At the ML-DFT (r2SCAN) level, GaMg2NaO4 (space group #65) shows a r2SCAN-calculated ε_inf of 3.23.
According to ML-DFT (r2SCAN), PtSr3RbO6 (space group #167) has a free-carrier plasma frequency of 0.92 eV.
At the ML-r²SCAN+rVV10 level, HfTa2Cu2RuS10 (space group P42mc) shows a formation enthalpy of -0.95 eV per atom.
At the ML-hybrid DFT (HSE06) level, CaSr2Sb2 (space group #62) shows a predicted energy gap of 1.27 eV.
According to ML-DFT (r2SCAN), Va(O)[0] in TiPdPr2O7 (space group #74) (O-rich conditions) has an E_form of 1.90 eV.
At the ML model of the study of adsorption in HSE06 (starting from r²SCAN+rVV10's structures) level, Sn2CuGaGe2 (10-17) (space group #166) shows an energy of oxygen adsorption with the Heyd–Scuseria–Ernzerhof (HSE06) functional of 0.41 eV.
At the ML-DFT (r2SCAN) level, Ag3Pd2Li (100) (space group #65) shows a γ_surf of 1.15 J/m^2.
At the ML-DFT (r2SCAN) level, SrCa2As2 (space group #36) shows a CBM effective mass of 0.46 m0.
At the ML-hybrid DFT (HSE06) level, CsHSeO3 (space group P-1) shows a predicted energy gap of 5.77 eV.
At the ML-hybrid DFT (HSE06) level, Sb vacancy in CdSiSb2 (space group I-42d) (remark: further charges may be stable) shows an ε(+/0) − Ev of 0.09 eV.
At the ML-DFT (r2SCAN) level, Be deposited on GaSb(100) shows an interface energy of 1.59 J/m^2.
According to ML-r²SCAN and r²SCAN+rVV10, Rb2Zn3Se4 (space group P212121) has a static εr of 9.0.
According to ML-r²SCAN+rVV10, the (301) surface of Hg2MnCl4 (space group I4/mmm) has a γ_surf of 0.24 J/m^2.
At the ML-r²SCAN+rVV10 level, the (010) surface of La4HgTe3 (space group Cmmm) shows a γ_surf of 0.66 J/m^2.
At the ML-hybrid DFT (HSE06) level, SeF7B (space group #62) shows a predicted energy gap of 7.54 eV.
At the ML-DFT (r2SCAN) level, paired Y-on-S and S-on-Y antisites in YCa4S5 (space group #139) (charge: 0) shows a close anti-site pair energy of 8.30 eV.
At the ML-r²SCAN+rVV10 level, Sn5PoSe4 (space group #160) shows a shear modulus of 21.8 GPa.
At the ML-r²SCAN+rVV10 level, Cr2P2O11 (space group R-3m) shows a shear modulus of 29.1 GPa.
According to ML-hybrid DFT (HSE06), PdMnNaO4 (space group #74) has a predicted energy gap of 2.04 eV.
At the ML-r²SCAN+rVV10 level, ScAsS3 (space group Pnma) (temperature: 300) shows an average LTC at 300 K excluding isotope scattering, from r2SCAN Boltzmann transport calculations of 4.2 W/(m K).
At the ML-DFT (r2SCAN) level, In2Ba6NaO6 (space group #139) shows a predicted energy gap of 0.00 eV.
According to ML-DFT (r2SCAN), BeIr2 (space group #164) has a formation enthalpy of -0.26 eV per atom.
At the ML-r²SCAN+rVV10 level, Ti4Sb2O11 (110) (space group #15) shows a γ_surf of 0.87 J/m^2.
At the ML-HSE06+SOC level, In0.75Ga0.25As0.75Sb0.25/In0.6875Al0.3125As0.5625Sb0.4375 grown on In0.375Al0.625As(001) (remark: this method failed a lab check) shows a conduction band lineup (In0.6875Al0.3125As0.5625Sb0.4375 measured from In0.75Ga0.25As0.75Sb0.25) of 0.53 eV.